Estimates, from a fitted model

Columns: ML-estimated enthalpy of formation ΔH_f [eV/atom]; ML-estimated thermal conductivity λ [W/(cm K)]; ML-estimated Debye temperature Θ_D [K]; ML-estimated shear modulus [gigapascals]; ML-estimated average volume per atom [Å³]
Fe₀.₈Ir₀.₂Si₂ (Cmce) = -0.38 0.10 650 119 12.9
Zr₃Bi₂ = -0.58 0.035 200 41.3 24
Ag₅O₂F = -0.40 0.015 160 12.4 15.4
S2Ni11 = -0.17 0.25 400 69 11.4
Ca3In11 = -0.35 0.24 180 16.3 26
Li₁₂As₄N₁₃ = -0.45 0.064 610 52 10.2
Ga₂Se₃O₁₂ = -1.18 0.044 370 31.8 13.3
SAu = -0.04 0.041 140 14.0 21
MgTi₂Ni = -0.17 0.18 390 45.3 16.4
AlCu₂ = -0.21 1.2 380 51 12.7
GdCo₀.₉₆Pb₀.₀₄O₂.₉₆₈ = -2.58 0.045 450 88 10.7
CoTe (Fm-3m) = -0.18 0.16 270 42.7 17.8
Rb₃Er₂H₉ = -0.45 0.027 250 15.0 17.6
YNiGa₃ = -0.63 0.21 330 51 17.2
K₆Nb₆Cl₂₅ = -1.78 0.012 180 8.5 27
CoGe₂ = -0.14 0.33 400 68 14.4
RbReS₄ = -0.68 0.016 150 7.7 27
CuAsO5.5H3.8K0.2 = -1.18 0.025 380 21.8 10.1
Gd₃Pt₄ = -1.14 0.075 200 39.7 21
Pb₀.₉₉₆S₀.₁₉₅₂Se₀.₇₈₀₈I₀.₀₂₈ = -0.49 0.012 170 25.9 28
HoPSe (Pnma) = -1.57 0.024 310 50 21
Mn₁₄BPd₂ = -0.13 0.066 390 68 13.0
Nb₃.₂Ge₀.₈ = -0.26 0.13 330 78 17.4
Ru₁.₉₉Mn₀.₀₁Si₃ = -0.55 0.11 570 121 13.4
Dy4Se3S4 = -2.10 0.021 240 30.5 24
MnSb2 = -0.13 0.09 250 32.8 23
CeMg₄ = -0.10 0.14 270 20.4 27
BrPrSe = -2.23 0.009 190 19.0 29
Nd₂B₅F₂₁ = -3.49 0.025 320 18.4 13.0
GaOCl = -1.89 0.064 280 21.2 18.5
NaGaF₄ = -3.01 0.037 370 23.4 12.5
EuZn₄ = -0.30 0.25 240 28.4 19.8